Provenance: each value below was estimated by a machine-learned model emulating the named method, and none was calculated or measured. Some random noise has been added.

With the ML-estimated r2SCAN+rVV10 functional, the relaxed film-substrate work of separation for the Cu3Au(111)/Al-ended Ti2AlN(0001) (211 MAX structure) junction incorporating 4.0e14 Mg atoms per square centimetre (remark: this method has passed no lab check, and failed one on pairs that react) works out to 2.7 J/m².
In the case of interstitial O paired with one Cu atom in place of a host Si atom at nearest-neighbour distance in silicon, the neutral-pair binding energy (positive when the pair is more stable than its separate neutral parts) from ML-estimated HSE06 is 0.5 eV.
The predicted segregation energy (negative when the best interface site is more stable than a site inside the semiconductor) for Bi occupying one Si site at the junction of YGa2 (relaxed from COD 1523117) and SiGe(001) (remark: an idealized interface), using ML-estimated r2SCAN, is -0.6 eV.
Turning to an interstitial Zr atom added to the ZnV cluster in germanium, the ML-estimated HSE06 interstitial trapping energy (energy before capture minus energy after, neutral charge states throughout) amounts to 3.1 eV.
Checked the ML-estimated HSE06 pair stabilization energy (energy saved by combining two neutral defects into a neutral complex) for cubic BN with Nb occupying one B site sitting right next to the O-on-N substitution and got 1.5 eV.
The ML-estimated HSE06 functional places the binding energy for a defect pair in monolayer MoTe2 with an empty Te lattice site next to an added Au atom on top of the layer (remark: all defects neutral) at 2.6 eV.
The value we adopt for the ML-estimated r2SCAN energy of segregation (dopant at the optimal interface site minus dopant in the semiconductor) of V3Si on Ge(110) with C at an interstitial site at the interface (remark: an idealized interface) is about -2.64 eV.
Turning to the P-on-Se substitution and an adsorbed Zn atom in adjacent positions in the monolayer MoSe2 lattice, the ML-estimated HSE06 defect binding energy (pair and separate parts all uncharged, positive means bound) amounts to 2.39 eV.
